Hf3 Sn1 Ti2 in No. 65 by ML-r2SCAN meta-GGA -> ε<sub>2</sub> at 633 nm 21.9
Ag1 La2 N1 Sr1 in No. 123 by ML-r²SCAN+rVV10 -> ε<sub>2</sub> at 633 nm 9.2
Ga1 Mn3 Rh1 in No. 11 by ML-r2SCAN meta-GGA -> ε<sub>2</sub> at 633 nm 22.2
Mn1 Ni5 P1 in No. 123 by ML-r2SCAN meta-GGA -> ε<sub>2</sub> at 633 nm 29.0